Neural-network predictions for possibly hypothetical materials:

| compound | symmetry | system | method | remark | result |
|---|---|---|---|---|---|
| magnesium antimonate | P4_2/mnm, No. 136 | at 300 K | ML-r2SCAN | - | isotopically pure lattice thermal conductivity 30.5 W/(m K) |
| Be2CON2 | Pc, No. 7 | - | ML-r2SCAN | - | estimated band gap 3.46 eV |
| amorphous Zr49Sc35Al16 oxynitride with 6% N | - | - | ML-r2SCAN | a learned potential made the glass | static dielectric constant 21.0 |
| Th10Si4AsS | P4, No. 75 | - | ML-r2SCAN | - | estimated band gap 0.00 eV |
| Rb6Li3In3Bi8Te6As2 | Cc | - | ML-r2SCAN+rVV10 | - | mean linear thermal expansion at 300 K 19.7 ppm/K |
| MnLuSiO6 | I4_1/amd, No. 141 | - | ML-r2SCAN | - | formation energy -2.64 eV/atom |
| RbVO8P2 | P2_1/c, No. 14 | substitutional Si on the vanadium site | ML-r2SCAN with HSE06 band edges | further charges may be stable | transition level above valence band (0/-1) 2.37 eV |
| Sn6Al3Ca6O16 | C2/m, No. 12 | - | ML-r2SCAN+rVV10 | - | shear modulus 34.6 GPa |
| AgCa5O6 | P2_1/c, No. 14 | - | ML-r2SCAN+rVV10 | - | hole mass 4.3 m_e |
| RhK3F7 | Cm, No. 8 | - | ML-r2SCAN | - | estimated band gap 0.49 eV |
| Ru4ScP12 | Im-3, No. 204 | - | ML-r2SCAN | - | bulk modulus 174 GPa |
| loellingite FeAs2(010)/cubic NbRuSb(110) interface | - | - | ML-r2SCAN+rVV10 | this method failed a lab check | work of separation 2.40 J/m² |
| RhCoTi2 | Pmmm, No. 47 | - | ML-r2SCAN | - | plasma frequency 3.92 eV |
| Sr3MgGeN4 | Pnna | - | ML-HSE06 | - | electronic permittivity 5.07 |
| β-(Al0.75In0.25)2O3/β-AlIn0.25Ga0.75O3, coherently strained to (010)-oriented β-Ga2O3 | - | - | an ML model of a dielectric-dependent hybrid with spin–orbit coupling | this method failed a lab check | hole barrier from the first layer into the second -0.16 eV |
| Ba2Cu5Te2SF3 | P63mc | - | ML-r2SCAN+rVV10 | without LO-TO splitting | highest zone-center phonon 349 cm-1 |
| MgHfB2O6 | R-3c, No. 167 | - | ML-r2SCAN | - | electronic permittivity 3.26 |
| Rh(111) on NbO(110) (niobium monoxide structure) | - | - | ML-r2SCAN+rVV10 | this method failed a lab check | work of separation 3.95 J/m² |
| cesium hexabromotungstate(IV) | Fm-3m, No. 225 | - | ML-r2SCAN+U+rVV10 | without LO-TO splitting | highest zone-center phonon 217 cm-1 |
| Zn2FeBa2 | C2/m, No. 12 | - | ML-r2SCAN | - | plasma frequency 1.82 eV |
| CrGaO3 | C2/m, No. 12 | V_{O} migration, ion charge: -2, path: the easiest | ML-r2SCAN on a learned potential's paths | - | migration barrier 1.20 eV |
| InMnSb | F-43m, No. 216 | - | ML-r2SCAN | - | plasma frequency 4.21 eV |
| GaAs/AlGaAs (Al fraction 0.6875), coherently strained to (110)-oriented Ge | - | - | ML-HSE06 with spin–orbit coupling | this method failed a lab check | hole barrier from the first layer into the second 0.40 eV |
| ordered KBa0.5Ca0.5Nb2O6 | Immm, No. 71 | - | ML-r2SCAN | - | resistivity at 300 K 19.8 μΩ cm |
| GdKSe4 | P4/nbm, No. 125 | interstitial Se, in the growth that favours it most | ML-r2SCAN+rVV10 with HSE06 band edges | further charges may be stable | formation energy with Fermi level in mid gap 1.32 eV |
| NiMg2Ca3Li8Ge4 | Pmm2, No. 25 | - | ML-r2SCAN | - | bulk modulus 40.9 GPa |
| AlTa4C2Ge | P-6m2, No. 187 | - | ML-r2SCAN | - | formation energy -0.53 eV/atom |
| WPtSe4 | P4_2/mcm, No. 132 | substitutional F on the Se site | ML-HSE06 | further charges may be stable | transition level above valence band (0/-1) 1.24 eV |
| amorphous B-Hf-Ta-O (cation ratio B:Hf:Ta = 88:8:4) | - | - | ML-r2SCAN+rVV10 | a learned potential made the glass | density 2.82 g/cm³ |
| SrZr0.75Sn0.25O3/SrZrO3, coherently strained to (001)-oriented SrHf0.75Ti0.25O3 | - | - | an ML model of a dielectric-dependent hybrid with spin–orbit coupling | this method failed a lab check | electron barrier from the first layer into the second -0.35 eV |
| ScGeO3 | P-31m, No. 162 | - | ML-evGW0 | - | estimated band gap 5.84 eV |
| rhombohedral KNdS2(10-14)/tetragonal Cu2CdSiTe4(001) heterojunction | - | - | ML-r2SCAN+rVV10 with HSE06 band edges | 4f levels left out | valence offset (film less substrate) -1.50 eV |